## Ba4Sr3Ca2As4P2 [P1]
ML-r2SCAN meta-GGA results
wavenumber of the highest-lying longitudinal polar phonon: 273 cm^-1

## Y5ScN6 [C2/m, No. 12]
ML-r2SCAN meta-GGA results
wavenumber of the highest-lying longitudinal polar phonon: 579 cm^-1

## Sr6NdScB6O18 [R-3, No. 148]
ML-r2SCAN meta-GGA results
wavenumber of the highest-lying longitudinal polar phonon: 1349 cm^-1

## NiSrO2 [Pnma, No. 62]
ML-r2SCAN meta-GGA results
wavenumber of the highest-lying longitudinal polar phonon: 689 cm^-1

## Ba3SbAs [Pmmn, No. 59]
ML-r2SCAN+rVV10 and r2SCAN results
wavenumber of the highest-lying longitudinal polar phonon: 159 cm^-1

## Cr4HfSe4S4 [P31c, No. 159]
ML-r2SCAN+rVV10 and r2SCAN results
wavenumber of the highest-lying longitudinal polar phonon: 365 cm^-1

## Ba10As3P3Br2O24 [P6_3/m, No. 176]
ML-r2SCAN meta-GGA results
wavenumber of the highest-lying longitudinal polar phonon: 1053 cm^-1

## Ga2BaGe2O8 [P-3, No. 147]
ML-r2SCAN meta-GGA results
wavenumber of the highest-lying longitudinal polar phonon: 945 cm^-1

## Ra2OS [Pmn2_1, No. 31]
ML-r2SCAN and r2SCAN+rVV10 results
wavenumber of the highest-lying longitudinal polar phonon: 347 cm^-1

## CuLaP2S6 [P-31c, No. 163]
ML-r2SCAN+rVV10 and r2SCAN results
wavenumber of the highest-lying longitudinal polar phonon: 597 cm^-1

## Fe7Na4P2O16 [Amm2, No. 38]
ML-PBEsol+U results
wavenumber of the highest-lying longitudinal polar phonon: 1076 cm^-1

## Ag3Y3Te3SO2 [P-1, No. 2]
ML-r2SCAN+rVV10 and r2SCAN results
wavenumber of the highest-lying longitudinal polar phonon: 529 cm^-1